crystal  functional  remark  result
interface of Ga0.8125In0.1875As with GaSb0.375P0.625 on a (001) GaAs substrate  ML-HSE06 with spin–orbit coupling  this method failed a lab check  hole barrier from In0.1875Ga0.8125As into GaP0.625Sb0.375 -0.19 eV
interface of Ga0.75In0.25As with AlAs on a (001) AlAs substrate  ML-HSE06 with spin–orbit coupling  this method failed a lab check  hole barrier from In0.25Ga0.75As into AlAs 0.68 eV